Surrogate-model predictions

We ran ML-predicted r2SCAN+rVV10 on a film of anti-ThCr2Si2-type Gd2BiO2 (101) on cubic ScPt (111) and found that its work of separation is 2 J m⁻².
We ran ML-predicted r2SCAN+rVV10 on I4/mmm TiAl3(001) on P-3m1 MgBr2(0001) (remark: this method failed a lab check: work of separation) and found that its work of separation is 0.4 J m⁻².
When a film of body-centered cubic Nb (110) on rhombohedral TlBiTe2 (0001) is calculated with ML-predicted r2SCAN+rVV10 (remark: this method failed a lab check: work of separation), the work of separation is 1.8 J m⁻².
We ran ML-predicted r2SCAN+rVV10 on a film of C11b TaNi2 (001) on trigonal Ti6O (10-10) and found that its work of separation is 4.7 J m⁻².